The numbers that follow are not calculations or measurements: all are machine-learned estimates of what the specified method would give. Some random noise has been added.

Based on ML-estimated DFT-r2SCAN, the interfacial segregation energy (energy at the preferred interface site, taking the semiconductor interior as zero) for a single Zn atom replacing Ge at the interface that Ge (111) forms with Yb (remark: an idealized interface) is estimated at -0.6 eV.
The ML-estimated DFT-r2SCAN prediction for the dopant segregation energy (positive if the dopant prefers the semiconductor interior to every interface site) of a substitutional Sn atom at the boundary between Si (111) and a film of Zr (remark: an idealized interface) is about -0.7 eV.
The work of separation after relaxation that ML-estimated DFT-r2SCAN assigns to a film of Pt (001) on rutile-structured IrO2 (100) with N at 0.82 monolayer coverage at the interface (remark: not checked against measurements) is 0.1 J/m^2.
Method: ML-estimated DFT-r2SCAN; property: energy of segregation (dopant at the optimal interface site minus dopant in the semiconductor); structure: the Cr3Si/Si (110) heterointerface hosting Te at a site normally held by Si (remark: an idealized interface); value: -2.0 eV.
The total cluster binding energy obtained with ML-estimated DFT-HSE06 for the vacancy-centred ZnC3V cluster in diamond cubic Si (Fd-3m) (remark: all defects neutral) is 3.4 eV.
Question: For the Wᵢ-Cl_O complex in cubic scandium oxide (#206), what is the complex binding energy (neutral pair from neutral constituents, positive if bound) in ML-estimated DFT-HSE06? Answer: -0.3 eV.
For an interstitial vanadium atom attached to a vacancy with four Ga on neighbouring lattice sites in Si, we find the ML-estimated DFT-HSE06 sequential binding energy (energy with which the preformed neutral cluster holds one further neutral interstitial) to be 1.6 eV.
If ML-estimated DFT-r2SCAN is used for Ti at an interstitial site at the SiGe (100) face beneath a layer of amorphous Dy2O3 (remark: an idealized interface; a learned potential made the glass), the resulting interfacial dopant segregation energy is -5.92 eV.
Modelling a complex of Au incorporated on the Ga sublattice and P incorporated on the Sb sublattice in zinc-blende GaSb (F4̄3m) with ML-estimated DFT-HSE06, one finds that the pair binding energy (positive if bound) for neutral defects is about 0.4 eV.
The association energy for neutral defects (> 0 is attractive) for the complex formed by a substitutional tungsten impurity at the zinc site and vanadium at an interstitial site in zinc-blende ZnS (F-43m), according to ML-estimated DFT-HSE06, is 3.0 eV.
If you need the relaxed interfacial work of separation for the interface between Al (111) and C40-structured TaSi2 (11-21) containing Cl at a coverage of 0.56 ML (remark: not checked against measurements), ML-estimated DFT-r2SCAN gives about 0.51 J/m^2.
The table lists the ML-estimated DFT-r2SCAN relaxed work of separation (cost per unit area of detaching the film, with the impurity on the more favourable face) for FeSi-structured RhSi (110) coated with Pb (001), with a sheet density of 9.7e14 N atoms per cm² at the boundary (remark: not checked against measurements) as 0.8 J/m^2.
ML-estimated DFT-r2SCAN puts the segregation energy (negative when the best interface site is more stable than a site inside the semiconductor) for S on the Ge sublattice sitting between the LaGe film and the Ge (110) surface (remark: an idealized interface) at -3.78 eV.
The ML-estimated DFT-HSE06 data give the E_b for neutral pair from neutral constituents (positive means attraction) for the vacancy-Sb pair (V_W–Sb_Se) in 2H-tungsten(IV) selenide (P63/mmc, no. 194) as 0.9 eV.
ML-estimated DFT-HSE06 | Al on Si's site next to Sc on Si's site in diamond cubic Si (Fd-3m) | binding energy (positive if they attract) (between neutral defects) | about 0.9 eV
ML-estimated DFT-HSE06 puts the pairing energy for neutral pair from neutral constituents (energy cost of separating the pair) for the (Sb_Zn–Sb_Zn) defect complex in ZnTe (zinc telluride) at 0.4 eV.
The ML-estimated DFT-HSE06 binding energy Eb (positive if bound) for neutral defects for a pair made of Be substituting for W and Zr substituting for W in 2H-WS₂ is 0.76 eV.
This section concerns the Pt (111)/Ga2O3 (100) (β-gallia type) interface after the addition of 7.6 atoms of S per square nanometre (remark: this method failed a lab check: a work of adhesion's change between two substrates), whose relaxed work of separation in ML-estimated r²SCAN+rVV10 is 0.6 J/m^2.
